# ML estimates for known or invented materials

InBa2O3I (P4/nmm, tetragonal), (301) slab
functional: an ML model of the study of adsorption in HSE06 (starting from r²SCAN's structures)
E_ads of CO (HSE06): -0.70 eV

a-AlAsTeS (atomic ratio Al:As:Te:S = 14:29:10:47)
functional: an ML model of a learned potential
ρ: 3.38 g cm⁻³

S2CuAs (Cmcm, orthorhombic)
functional: ML-r²SCAN
remark: without LO-TO splitting
highest Γ-point phonon frequency: 369 cm-1

GaZnV6 (Amm2, orthorhombic)
functional: ML-r²SCAN
αV/3 at 300 K: 9.6 10⁻⁶/K

PbCa2TeO6 (P21/c, monoclinic)
functional: ML-r²SCAN+U and HSE06
static k value: 23.5

V2PbO2Br8 (P-1, triclinic)
functional: ML-r²SCAN+rVV10
CBM effective mass: 8.7 m₀

HfSiS/PdS2 monolayer
functional: ML-r²SCAN+rVV10
Wad (unrelaxed): 0.29 J m-2

Sn3H10C10O6 (P63mc)
functional: ML-r²SCAN+rVV10
shear modulus of elasticity: 9.3 GPa

Ir(111) in contact with W2C(101)
functional: ML-r²SCAN+rVV10
remark: this method failed a lab check
W_sep: 4.64 J m-2

GaAs0.625Sb0.375/ZnS0.625Te0.375 on In0.375Al0.625As(001)
functional: ML-HSE06+SOC
remark: this method failed a lab check
conduction-band edge of ZnS0.625Te0.375 above that of GaAs0.625Sb0.375: 0.29 eV

CaGe5O11 (P21/c, monoclinic)
functional: ML-r²SCANh
optical dielectric constant: 3.29

RuAu2O5 (Imma, orthorhombic), Cl-for-O substitution
functional: ML-HSE06
remark: further charges may be stable
E(+/0) - E_VBM: 1.01 eV